Surrogate-model predictions for known or invented materials:

We ran ML-HSE06 on a (001)-oriented surface of Ag$_2$Pd(SeO$_4$)$_2$ [P$\bar{1}$] (from the bulk band edges) and found that its E$_{vac}$ − E$_{VBM}$ is 7.45 eV.

When a (010)-oriented surface of CoSb$_6$O$_8$(SeO$_4$)$_2$ [P$\bar{1}$] (from the bulk band edges) is calculated with ML-HSE06, the E$_{vac}$ − E$_{VBM}$ is 6.62 eV.

When a (011)-oriented surface of CuHF [P2$_1$/c] (from the bulk band edges) is calculated with ML-r2SCAN, the E$_{vac}$ − E$_{VBM}$ is 5.44 eV.

When the (20-1) surface of Sr6Se5S [C2/m] (from the bulk band edges) is calculated with ML-r2SCAN+rVV10, the E$_{vac}$ − E$_{VBM}$ is 4.82 eV.

When the (011) surface of MnGeF4 [Pmn21] (from the bulk band edges) is calculated with ML-r2SCAN+U, the E$_{vac}$ − E$_{VBM}$ is 6.76 eV.

We ran ML-r2SCAN+rVV10 on a (110)-oriented surface of La$_3$Au$_3$Sb$_4$ [I$\bar{4}$3d] (from the bulk band edges) and found that its E$_{vac}$ − E$_{VBM}$ is 4.80 eV.

We ran ML-HSE06 on the (100) surface of Ag2PS3 [P21/c] (from the bulk band edges) and found that its E$_{vac}$ − E$_{VBM}$ is 6.28 eV.

We ran ML-HSE06 on a (010)-oriented surface of CsCdAuSe$_2$ [Cmme] (from the bulk band edges) and found that its E$_{vac}$ − E$_{VBM}$ is 3.49 eV.

We ran ML-r2SCAN on a (110)-oriented surface of Ba$_9$Ge$_4$O [I4/m] (from the bulk band edges) and found that its E$_{vac}$ − E$_{VBM}$ is 2.06 eV.

We ran ML-HSE06 on a (101)-oriented surface of CuFeO$_2$ [I$\bar{4}$2d] (from the bulk band edges) and found that its E$_{vac}$ − E$_{VBM}$ is 6.02 eV.

We ran ML-HSE06 on a (001)-oriented surface of Si(SeO$_3$)$_2$ [P$\bar{4}$m2] (from the bulk band edges) and found that its E$_{vac}$ − E$_{VBM}$ is 7.88 eV.

We ran ML-r2SCAN on a (1$\bar{1}$1)-oriented surface of CuWO$_4$ [P$\bar{1}$] (from the bulk band edges) and found that its E$_{vac}$ − E$_{VBM}$ is 7.18 eV.

We ran ML-r2SCAN on a (112)-oriented surface of CaAs$_4$ [P4$_1$2$_1$2] (from the bulk band edges) and found that its E$_{vac}$ − E$_{VBM}$ is 4.94 eV.

When a (010)-oriented surface of RaMo$_3$O$_{10}$ [C2] (from the bulk band edges) is calculated with ML-r2SCAN, the E$_{vac}$ − E$_{VBM}$ is 7.55 eV.

We ran ML-r2SCAN on a (101)-oriented surface of AcPS [Pnma] (from the bulk band edges) and found that its E$_{vac}$ − E$_{VBM}$ is 3.68 eV.

We ran ML-HSE06 on a (21$\bar{3}$0)-oriented surface of ZnAl$_3$ZrN$_5$ [P6$_3$mc] (from the bulk band edges) and found that its E$_{vac}$ − E$_{VBM}$ is 5.35 eV.